Estimates, from a fitted model

For each compound: ML-estimated bulk modulus [GPa]; ML-estimated enthalpy of formation from the elements [eV/atom]; ML-estimated melting point [kelvin]; ML-estimated θ_D [K]
Ca₁.₈₂Zn₀.₁₈O is 60 -2.1 1578 419
orthorhombic LaCo₀.₅Ga₀.₅O₃ (Pnma, #62) is 173 -2.8 2014 454
Br₄O₄SiSr₄ is 47.9 -3.0 1444 258
Bi₃Er₅ is 65 -0.8 2039 186
Sr4Ga6O13 is 87 -2.7 1868 381
Cs₂₄Ge₁₃₆ is 51 -0.10 807 242
C₂KNi is 34.7 0.15 1122 289
BaEuO2 is 86 -3.1 2082 305
MnTe0.99S0.01 is 37.8 -0.56 1367 185
Al₅CdCe is 79 -0.32 1381 360
CsIn₂LiTe₄ is 18.5 -0.77 963 143
Al₂CRuTe₂ is 63 -0.32 1398 265
Mg5As3F is 58 -1.2 1536 378
SnSe₁.₄S₀.₆ is 32.7 -0.46 913 193
Ag₀.₈₅Au₀.₁₅ is 112 -0.03 1188 219
As₂Na is 25.6 -0.32 814 223
GdTi₀.₃Co₀.₇O₂.₉₆₈ is 170 -3.0 2035 450
RuN is 304 0.08 1771 488
Ag3Cr2LiO6 is 118 -1.5 1313 346
FeSiO4 is 80 -2.3 1386 544
Ga₂HgTe₄ is 32.2 -0.38 998 178
BaS₃Si is 30.5 -1.7 1361 238
Ni₂Si₂Tm is 146 -0.8 1909 399
Sc8S is 65 -0.55 1748 368
Ti3O4 is 208 -3.1 2137 675
MnRhSTa is 162 -0.61 1586 264
Li₂Ir₀.₀₄Ge₃.₉₆O₉ is 104 -2.1 1395 522
Co₃Pb₂Se₂ is 67 -0.17 1018 199
Pr2Fe3Si3O12 is 125 -2.9 1650 480
Si₀.₈Co₆.₃₂Nb₀.₀₈₈W₀.₇₉₂ is 222 -0.13 1582 439
GaH₃ (gallane) is 8.8 0.17 233 257
Br₃Sn is 11.1 -0.8 376 113